A fitted model's guesses for possibly hypothetical materials:

1. magnesium rhodium titanium oxide (MgRhTi2O6) (Pc, monoclinic): ML-r2SCAN+U mean electron effective mass 4 electron masses
2. Cr4InGa2BiS12 (P21/m, monoclinic): ML-r2SCAN+rVV10, without spin-orbit coupling, over all directions mean electron effective mass 1.8 electron masses
3. C6H6NaBF4N4 (Pc, monoclinic): ML-r2SCAN+rVV10 mean electron effective mass 5 electron masses
4. tin niobium oxide (SnNbO4) (P-1, triclinic): ML-r2SCAN+U mean electron effective mass 2.0 electron masses